## La₃GaPtPb₆ [C2, no. 5]
ML-r2SCAN results
phonon-limited resistivity at 300 K: 91 μΩ cm

## SmBi₂As₄P₂Pt₃ [P1, no. 1]
ML-r2SCAN results
phonon-limited resistivity at 300 K: 73 μΩ cm